# Learned estimates of DFT results for possibly hypothetical materials

Calculations on the WNi4/AlGaN2(10-10) interface with ML-r2SCAN with HSE06 band edges (remark: this method failed a lab check) yield an n-type SBH of 2.03 eV.

With ML-HSE06 + spin-orbit coupling, we obtain for Hg0.1875Cd0.8125Te/Cd0.5625Mg0.4375Te on CdTe(001) (remark: this method failed a lab check) an Ec(Cd0.5625Mg0.4375Te) - Ec(Hg0.1875Cd0.8125Te) of 0.67 eV.

With ML-DD-RSH-CAM, we obtain for S vacancy in Co2GeS4 [I-42m] (remark: further charges may be stable) an acceptor ionization energy (0/1-) of 2.56 eV.

With ML-r2SCAN+rVV10, we obtain for Sr3SiO [Pnma] (remark: without LO-TO splitting) a top zone-centre optical mode of 373 cm^-1.